According to ML-r²SCAN and r²SCAN+rVV10, monoclinic Sr7Si7Ag14SeS28 [P2, monoclinic] has an electronic permittivity of 5.97.